Estimated by a model fitted to DFT

| Formula | Space group | System | Functional | Remark | Result |
|---|---|---|---|---|---|
| wurtzite GaN | - | nickel-tantalum pair (Ni_Ga–Ta_Ga) | ML-estimated HSE06 | shallow levels aren't counted | (+/0) thermodynamic transition level above the valence band edge 2.86 eV |
| 4H-SiC | P6_3mc | gold-vacancy pair (Au_C–V_C) | ML-predicted HSE06 | shallow levels aren't counted | (+/0) thermodynamic transition level above the valence band edge 1.53 eV |
| cubic BAs | F4̄3m, #216 | complex of Lu incorporated on the B sublattice and Zn incorporated on the B sublattice | ML-HSE06 | shallow levels aren't counted | (+/−) thermodynamic transition level above the valence band edge 0.28 eV |
| diamond cubic Si | Fd-3m | sulfur-chromium pair (S_Si–Cr_i) | surrogate HSE06 | shallow levels aren't counted | (2+/+) thermodynamic transition level above the valence band edge 0.1 eV |
| sphalerite ZnSe | - | tin-tellurium pair (Sn_Zn–Te_Se) | ML-estimated HSE06 | shallow levels aren't counted | (2+/0) thermodynamic transition level above the valence band edge 1.54 eV |
| monoclinic ZrO2 | - | indium-strontium pair (In_Zr–Sr_Zr) | ML-predicted HSE06 | shallow levels aren't counted | (−/3−) thermodynamic transition level above the valence band edge 1.75 eV |
| ZrHfO4 | Pc | lithium-lithium pair (Li_Zr–Li_Zr), modeled as an ordered alloy | ML-HSE06 | shallow levels aren't counted | (−/2−) thermodynamic transition level above the valence band edge 1.28 eV |
| anatase TiO2 | I4_1/amd | sulfur-nickel pair (S_O–Ni_i) | ML-HSE06 | shallow levels aren't counted | (4+/2+) thermodynamic transition level above the valence band edge 2 eV |
| h-BN | P63/mmc | N on B's site next to interstitial Li | ML-estimated HSE06 | shallow levels aren't counted | (+/0) thermodynamic transition level above the valence band edge 3.03 eV |
| polar orthorhombic HfO2 | Pca2_1 | magnesium-oxygen pair (Mg_Hf–O_i) | surrogate HSE06 | shallow levels aren't counted | (2−/4−) thermodynamic transition level above the valence band edge 2.72 eV |
| bixbyite In2O3 | Ia-3 | phosphorus-oxygen pair (P_O–O_i) | ML-HSE06 | shallow levels aren't counted | (5+/3+) thermodynamic transition level above the valence band edge 0.95 eV |
| tetragonal SrTiO3 | I4/mcm | Cu on Sr's site next to S on O's site | surrogate HSE06 | shallow levels aren't counted | (7+/6+) thermodynamic transition level above the valence band edge 0.59 eV |
| ZnTe | F-43m | fluorine-magnesium pair (F_Te–Mg_Zn) | ML-estimated HSE06 | shallow levels aren't counted | (+/−) thermodynamic transition level above the valence band edge 1.52 eV |
| zinc-blende AlAs | F-43m | interstitial H next to interstitial Ni | surrogate HSE06 | shallow levels aren't counted | (+/0) thermodynamic transition level above the valence band edge 1.02 eV |
| ZnGaInO4 | P2/m | magnesium-titanium pair (Mg_Ga–Ti_In), modeled as an ordered alloy | ML-predicted HSE06 | shallow levels aren't counted | (+/0) thermodynamic transition level above the valence band edge 0.13 eV |
| α-quartz SiO2 | P3221 | Li on Si's site next to interstitial vanadium (V, which isn't a vacancy) | surrogate HSE06 | shallow levels aren't counted | (2+/+) thermodynamic transition level above the valence band edge 0.66 eV |
| zinc blende GaAs | - | aluminum-vacancy pair (Al_Ga–V_Ga) | ML-predicted HSE06 | shallow levels aren't counted | (2−/3−) thermodynamic transition level above the valence band edge 0.74 eV |
| rhombohedral perovskite AlLaO3 | - | gallium-zinc pair (Ga_Al–Zn_Al) | ML-predicted HSE06 | shallow levels aren't counted | (+/0) thermodynamic transition level above the valence band edge 0.48 eV |
| zinc blende CdTe | F-43m | silicon-silicon pair (Si_Cd–Si_Te) | estimated HSE06 | shallow levels aren't counted | (2+/0) thermodynamic transition level above the valence band edge 0.22 eV |
| wurtzite AlN | P63mc | Be on Al's site next to interstitial K | ML-predicted HSE06 | shallow levels aren't counted | (+/0) thermodynamic transition level above the valence band edge 0.46 eV |
| zinc-blende InP | F-43m | vacancy of P next to interstitial O | ML-predicted HSE06 | shallow levels aren't counted | (+/−) thermodynamic transition level above the valence band edge 1.17 eV |
| HfSiO4 | I4_1/amd | cadmium-niobium pair (Cd_Hf–Nb_Si) | ML-HSE06 | shallow levels aren't counted | (2−/3−) thermodynamic transition level above the valence band edge 6.29 eV |
| α-Al2O3 | R-3c | Li on Al's site next to Ti on Al's site | ML-estimated HSE06 | shallow levels aren't counted | (2−/3−) thermodynamic transition level above the valence band edge 7.37 eV |
| β-Si3N4 | - | hafnium-zinc pair (Hf_Si–Zn_Si) | ML-HSE06 | shallow levels aren't counted | (2−/3−) thermodynamic transition level above the valence band edge 5.76 eV |
| monoclinic Ga2O3 | - | germanium-nitrogen pair (Ge_Ga–N_i) | estimated HSE06 | shallow levels aren't counted | (+/0) thermodynamic transition level above the valence band edge 2.25 eV |
| cubic Y2O3 | Ia-3 | Zn on Y's site next to interstitial Na | surrogate HSE06 | shallow levels aren't counted | (+/0) thermodynamic transition level above the valence band edge 0.81 eV |